Machine-learning estimates for real and hypothetical materials (not calculations)

| Formula | Space group | Functional | Remark | Result |
|---|---|---|---|---|
| NiSi$_{2}$ (111)/single-layer MoTe$_{2}$ junction | - | ML-r2SCAN+rVV10 | - | W$_{ad}$ (unrelaxed) 0.44 J/m^2 |
| Cc Cu2GeS3(010) on I-42d CuInSe2(110) | - | ML-r2SCAN+rVV10 | this method failed a lab check | work of separation 0.97 J/m^2 |
| a-CoHfP (atomic ratio Co:Hf:P = 57:20:23) | - | ML-DFT (r2SCAN) | a learned potential made the glass | volumetric mass density 10.00 g/cm^3 |
| Ca2CuO2(HfO3) | I4/m | ML-DFT (r2SCAN) | - | ΔE$_{f}$ -2.85 eV atom⁻¹ |